# ML estimates for known or invented materials (not first-principles results)

According to ML-r²SCAN, quasi-harmonic to first order, Zr₂HfN₄ (Fd-3m, no. 227) has a mean linear thermal expansion at 300 K by r2SCAN of 5.6 10⁻⁶/K. At the ML-r²SCAN, quasi-harmonic to first order level, BiPt₂Sm₅ (I4/mcm, no. 140) shows a mean linear thermal expansion at 300 K by r2SCAN of 14.3 10⁻⁶/K. According to ML-r²SCAN+U, MnTlO3 (P63cm) has a mean linear thermal expansion at 300 K of 9.8 ppm/K. At the ML-r²SCAN, quasi-harmonic to first order level, Li3NiGe2Ir2 (F-43m) shows a mean linear thermal expansion at 300 K by r2SCAN of 15.4 10⁻⁶/K. At the ML-r²SCAN, quasi-harmonic to first order level, Cu₂RbPSe₄ (P3₁21, no. 152) shows a mean linear thermal expansion at 300 K by r2SCAN of 18.5 10⁻⁶/K. At the ML-r²SCAN, quasi-harmonic to first order level, SiIr2Au9 (I4/mmm) shows a mean linear thermal expansion at 300 K by r2SCAN of 14.9 10⁻⁶/K. At the ML-r²SCAN+rVV10 level, Sc₂Y₂Ge₄Te₅Se₅ (P1, no. 1) shows a mean linear thermal expansion at 300 K of 12.2 ppm/K. According to ML-r2SCAN meta-GGA, Cr2MnB2 (P4/mbm) has a mean linear thermal expansion at 300 K of 6.9 ppm/K. According to ML-r²SCAN, quasi-harmonic to first order, LaSnO (R-3m) has a mean linear thermal expansion at 300 K by r2SCAN of 11.5 10⁻⁶/K. According to ML-r²SCAN, quasi-harmonic to first order, PtNiGe₂ (P2₁/m, no. 11) has a mean linear thermal expansion at 300 K by r2SCAN of 11.8 10⁻⁶/K. According to ML-r²SCAN, quasi-harmonic to first order, Ca5Mn16Co3Ni4 (Amm2) has a mean linear thermal expansion at 300 K by r2SCAN of 13.8 10⁻⁶/K. At the ML-r2SCAN meta-GGA level, Ca₅Co₅Re₂B₁₀Ru₃ (P-6m2, no. 187) shows a mean linear thermal expansion at 300 K of 7.6 ppm/K. According to ML-r²SCAN, quasi-harmonic to first order, Bi6SnO12 (R-3) has a mean linear thermal expansion at 300 K by r2SCAN of 10.1 10⁻⁶/K. According to ML-r²SCAN, quasi-harmonic to first order, Zr₂Y₂BaGeO₉ (P-1, no. 2) has a mean linear thermal expansion at 300 K by r2SCAN of 8.5 10⁻⁶/K. According to ML-r2SCAN meta-GGA, Na₃Ba₆SbP₁₄ (I2₁2₁2₁, no. 24) has a mean linear thermal expansion at 300 K of 17.3 ppm/K. At the ML-r2SCAN meta-GGA level, Cu₂U₂ZrBaCl₈O₇ (P-1, no. 2) shows a mean linear thermal expansion at 300 K of 18.6 ppm/K. At the ML-r2SCAN meta-GGA level, RaB₈ (Pnnm, no. 58) shows a mean linear thermal expansion at 300 K of 4.9 ppm/K. At the ML-r²SCAN, quasi-harmonic to first order level, La₃PC (Pm-3m, no. 221) shows a mean linear thermal expansion at 300 K by r2SCAN of 9.0 10⁻⁶/K. According to ML-r2SCAN meta-GGA, Ta3Hg2C2 (P-3m1) has a mean linear thermal expansion at 300 K of 8.7 ppm/K. According to ML-r2SCAN meta-GGA, WIn₂N₂ (P-6m2, no. 187) has a mean linear thermal expansion at 300 K of 10.8 ppm/K. According to ML-r²SCAN, quasi-harmonic to first order, BiGaZr₆ (Aea2, no. 41) has a mean linear thermal expansion at 300 K by r2SCAN of 9.0 10⁻⁶/K. According to ML-r2SCAN meta-GGA, NiSrO₂ (Pnma, no. 62) has a mean linear thermal expansion at 300 K of 11.4 ppm/K. At the ML-r²SCAN, quasi-harmonic to first order level, MoLa₆O₁₂ (R-3, no. 148) shows a mean linear thermal expansion at 300 K by r2SCAN of 9.7 10⁻⁶/K. According to ML-r²SCAN+rVV10, Sc₄Zr₆P₇ (F-43m, no. 216) has a mean linear thermal expansion at 300 K of 8.1 ppm/K. According to ML-r2SCAN meta-GGA, SrVO₅P (C2/c, no. 15) has a mean linear thermal expansion at 300 K of 8.2 ppm/K. According to ML-r2SCAN meta-GGA, Sc₅O₆ (Cmmm, no. 65) has a mean linear thermal expansion at 300 K of 9.0 ppm/K. At the ML-r²SCAN, quasi-harmonic to first order level, Zr₂Hf₃Si₄ (P2₁/c, no. 14) shows a mean linear thermal expansion at 300 K by r2SCAN of 7.2 10⁻⁶/K. According to ML-r2SCAN meta-GGA, Au₃Y₂ (P6₃/mmc, no. 194) has a mean linear thermal expansion at 300 K of 14.1 ppm/K. At the ML-r²SCAN, quasi-harmonic to first order level, ScYMgO₄ (Pnma, no. 62) shows a mean linear thermal expansion at 300 K by r2SCAN of 9.1 10⁻⁶/K. At the ML-r²SCAN, quasi-harmonic to first order level, Rh₂CaO₄ (Pnma, no. 62) shows a mean linear thermal expansion at 300 K by r2SCAN of 7.2 10⁻⁶/K. At the ML-r²SCAN, quasi-harmonic to first order level, Fe₂Y₆Ge (Immm, no. 71) shows a mean linear thermal expansion at 300 K by r2SCAN of 11.3 10⁻⁶/K. According to ML-r2SCAN meta-GGA, Mo₂Nb₃Ti₄C₂ (P-62m, no. 189) has a mean linear thermal expansion at 300 K of 6.0 ppm/K.